Estimated by a model fitted to DFT

Formula  Functional  Remark  Work of separation [J/m²]
Pm-3m Cu3Au(100) on P63/mmc Ti(0001)  estimated r2SCAN+rVV10  -  4.34
Pt (110) on top of Mo2N (001)  estimated r2SCAN+rVV10  -  3.95
In (110) on top of Ag2SiO3 (001)  estimated r2SCAN+rVV10  this method failed a lab check: work of separation  1.67
Pmc21 AlInN2(110) [wurtzite (10-10)] on R-3 MgPSe3(0001)  estimated r2SCAN+rVV10  -  0.51
ScAl3 (110) on top of PtSn2 (111)  estimated r2SCAN+rVV10  -  1.93
HfIr3 (111) on top of BaBr2 (001)  estimated r2SCAN+rVV10  this method failed a lab check: work of separation  0.93
Mn3Ga (001) on top of LaRu2 (100)  estimated r2SCAN+rVV10  -  3.58
ScPt3 (100) on top of SrP (10-10)  estimated r2SCAN+rVV10  this method failed a lab check: work of separation  2.59